Calculated results with some random noise added

rock-salt MgO, substitutional Sc impurity at the Mg site paired with a substitutional Ti impurity at the Mg site by approximate HSE06 -> pair binding energy for (Sc_Mg-Ti_Mg)[+2] from Sc_Mg[+1] + Ti_Mg[+1] (positive = bound) -0.66 eV
low quartz (SiO2), substitutional Sn impurity at the Si site paired with a substitutional Zr impurity at the Si site by approximate HSE06 -> pair binding energy for (Sn_Si-Zr_Si)[0] from Sn_Si[0] + Zr_Si[0] (positive = bound) -0.39 eV